Calculated results with some random noise added

Within approximate HSE06, O at an interstitial site and a single O interstitial on neighbouring sites in baddeleyite-type HfO2 (remark: O_i–O_i(0) is lower with its parts further apart) is found to have a charge-neutral pair binding energy of -0.11 eV.

Within approximate HSE06, the O_C-Si_C complex in 4H-SiC in P63mc is found to have a binding energy (Fermi level at the conduction band's bottom) of 1.37 eV.

The O_N-Sc_Ga complex in wurtzite GaN in P63mc was studied in approximate HSE06, where its binding energy associated with O_N(+1) + Sc_Ga(0) → O_N–Sc_Ga(+1) equals 0.01 eV.

A nearest-neighbor pair of interstitial O and N on the Si site in silicon was studied in approximate HSE06, where its pair binding energy at total charge -1 equals 1.21 eV.